These calculated values have been blurred a little, so none is exact

crystal; case; method; remark; result
polar orthorhombic HfO2; nearest-neighbor pair of a La atom occupying a Hf site and C substituting for O; approximate HSE06; -; binding energy (positive if they attract) (C_O(-2) + La_Hf(-1) → C_O–La_Hf(-3)) -1 eV
beta-Ga2O3; Li_Ga-H_i complex; approximate HSE06; -; E_B (neutral) 4.26 eV
wurtzite GaN; Ga monovacancy adjacent to Mn on the Ga sublattice; approximate HSE06; -; binding energy (positive if they attract) (Mn_Ga(0) + v_Ga(-1) → Mn_Ga–v_Ga(-1)) 0.8 eV
hexagonal La2O3; N at a site normally held by O paired with Sr on the La sublattice at nearest-neighbour distance; approximate HSE06; -; energy released by the reaction N_O(0) + Sr_La(-1) → N_O–Sr_La(-1) 0.28 eV
Hf0.5Zr0.5O2 in hafnia's polar orthorhombic form, with Hf and Zr in alternate (001) planes; Al at a site normally held by Hf adjacent to W at a site normally held by Hf; approximate HSE06; -; neutral complex dissociation energy 2.84 eV
bixbyite In2O3; vacancy left by a missing In atom and one F atom in place of a host O atom side by side; approximate HSE06; the host may rearrange around F_O–v_In(+1); binding energy (positive if they attract) (F_O(+1) + v_In(0) → F_O–v_In(+1)) 0.46 eV